Learned estimates of DFT results for known or invented materials

ML-r2SCAN meta-GGA run on Se-As-Sb glass (30 at.% As and 18 at.% Sb, balance Se) (remark: a learned potential made the glass) finished: ε(0) = 17.1
ML-r2SCAN meta-GGA run on tellurium gallium magnesium zinc oxide glass (Ga/(Te+Ga+Mg+Zn) = 0.21, Mg/(Te+Ga+Mg+Zn) = 0.2, Zn/(Te+Ga+Mg+Zn) = 0.06) (remark: a learned potential made the glass) finished: ε(0) = 14.7
ML-r2SCAN meta-GGA run on amorphous P58Nb23Mo19 oxide (remark: a learned potential made the glass) finished: ε(0) = 10.6
ML-r2SCAN meta-GGA run on Zr-N glass (43 at.% N, balance Zr, 2.443 g/cm3) (remark: a learned potential made the glass) finished: ε(0) = 17.9
ML-r2SCAN meta-GGA run on HfSiON glass (19.6 at.% Hf, 16.1 at.% Si, 50.2 at.% O and 14.1 at.% N) (remark: a learned potential made the glass) finished: ε(0) = 12.7
ML-r2SCAN meta-GGA run on amorphous Zn69Ga24Si7 oxide (remark: a learned potential made the glass) finished: ε(0) = 11.5
ML-r2SCAN meta-GGA run on amorphous Si45Al37Ca18 oxide (remark: a learned potential made the glass) finished: ε(0) = 6.74
ML-r2SCAN meta-GGA run on SiAlON glass (22 at.% Si, 19.5 at.% Al, 29.3 at.% O and 29.3 at.% N) (remark: a learned potential made the glass) finished: ε(0) = 8.2